Estimates for ideal, clean interfaces

R-3c AlF3(01-12) on C2/m HgCdO2(11-1) by ML-estimated r2SCAN+rVV10 -> work of separation 0.51 J/m²
cubic ThN(110)/cubic YIr₂(111) stack by ML-estimated r2SCAN+rVV10 -> work of separation 2.76 J/m²
Ca(001) deposited on γ-LiAlO2-type LiAlO₂(100) by ML-estimated r2SCAN+rVV10 (remark: this method failed a lab check: a work of adhesion's change between two substrates) -> work of separation 0.49 J/m²
cubic Ir(110)/TiSi2-type RuAl₂(111) stack by ML-estimated r2SCAN+rVV10 (remark: this method failed a lab check: work of separation) -> work of separation 5.06 J/m²
bcc W(100)/cubic RbI(100) stack by ML-estimated r2SCAN+rVV10 (remark: this method failed a lab check: work of separation) -> work of separation 0.75 J/m²
Sr(111) deposited on monazite-type LaPO₄(010) by ML-estimated r2SCAN+rVV10 (remark: this method failed a lab check: a work of adhesion's change between two substrates) -> work of separation 0.59 J/m²
tetragonal CuAu(110)/cubic TiC(100) stack by ML-estimated r2SCAN+rVV10 -> work of separation 2.27 J/m²
Pm-3m TmIn3(100) on Fm-3m GeTe(100) by ML-estimated r2SCAN+rVV10 (remark: this method failed a lab check: work of separation) -> work of separation 1.24 J/m²
hexagonal TaB₂(101̄1)/cubic Fe(100) stack by ML-estimated r2SCAN+rVV10 -> work of separation 4.19 J/m²
hexagonal Nb₄AlC₃(0001)/hexagonal AlN(0001)A stack by ML-estimated r2SCAN+rVV10 (remark: this method failed a lab check: work of separation) -> work of separation 4.03 J/m²
cubic Ni₃Ge(111)/hexagonal Cr₂AlC(0001) stack by ML-estimated r2SCAN+rVV10 -> work of separation 4.81 J/m²
Fd-3m NdPt2(111) on Fddd RuGa2(001) by ML-estimated r2SCAN+rVV10 (remark: this method failed a lab check: work of separation) -> work of separation 3.16 J/m²
C2/m NbSb2(001) on P6322 BaAl2O4(0001) by ML-estimated r2SCAN+rVV10 (remark: this method failed a lab check: work of separation) -> work of separation 1.69 J/m²
InSe(0001) [P6̄m2]/tetragonal Sr₄As₂O(001) stack by ML-estimated r2SCAN+rVV10 -> work of separation 0.44 J/m²
cubic KZnF₃(110)/tetragonal BaZrN₂(001) stack by ML-estimated r2SCAN+rVV10 -> work of separation 0.69 J/m²
P21/c MoO2(10-1) on Cmcm SrSn(010) by ML-estimated r2SCAN+rVV10 -> work of separation 1.46 J/m²
orthorhombic VB(010)/cubic NbO(110) stack by ML-estimated r2SCAN+rVV10 -> work of separation 2.59 J/m²
C2/c Pd5B2(201) on Im-3m Li(110) by ML-estimated r2SCAN+rVV10 -> work of separation 2.69 J/m²
tetragonal TaTe₄(100)/AlB2-type YSi₂(112̄0) stack by ML-estimated r2SCAN+rVV10 -> work of separation 0.65 J/m²
cubic ZrRu(110)/hexagonal TaSi₂(101̄1) stack by ML-estimated r2SCAN+rVV10 -> work of separation 4.2 J/m²
Os(0001) deposited on B-terminated aluminium diboride-type YB₂(0001) by ML-estimated r2SCAN+rVV10 (remark: this method has passed no lab check, and failed one on pairs that react) -> work of separation 5.91 J/m²
R-3m Bi(0001) on Pm-3m CoAl(100) by ML-estimated r2SCAN+rVV10 -> work of separation 2.62 J/m²
Na(110) on B-ended ScB2(11−21) (aluminium diboride structure) by ML-estimated r2SCAN+rVV10 (remark: this method has passed no lab check, and failed one on pairs that react) -> work of separation 1.46 J/m²
anti-Ruddlesden–Popper Ca₄Bi₂O(001)/InSe(0001) [P6̄m2] stack by ML-estimated r2SCAN+rVV10 -> work of separation 0.35 J/m²
Li(110) on La2SiO5(100) (X1 oxyorthosilicate structure) by ML-estimated r2SCAN+rVV10 (remark: this method failed a lab check: a work of adhesion's change between two substrates) -> work of separation 1.04 J/m²
Fm-3m Pd(100) on Pm-3m TlCl(100) by ML-estimated r2SCAN+rVV10 (remark: this method failed a lab check: work of separation) -> work of separation 0.94 J/m²
tetragonal InBi(001)/cubic YH₂(110) stack by ML-estimated r2SCAN+rVV10 -> work of separation 1.2 J/m²
K(110) deposited on TiSi₂(001) (C54 type) by ML-estimated r2SCAN+rVV10 (remark: this method has passed no lab check, and failed one on pairs that react) -> work of separation 0.79 J/m²
fcc Rh(110)/fcc Cu(110) stack by ML-estimated r2SCAN+rVV10 -> work of separation 4.06 J/m²
monoclinic ZrTe₃(001)/rock-salt TbAs(100) stack by ML-estimated r2SCAN+rVV10 -> work of separation 0.52 J/m²
monoclinic Ni₃Sn₄(100)/orthorhombic SrSn(111) stack by ML-estimated r2SCAN+rVV10 -> work of separation 1.94 J/m²
rhombohedral IrF₃(101̄4)/cubic Rb₂Te(110) stack by ML-estimated r2SCAN+rVV10 -> work of separation 1.84 J/m²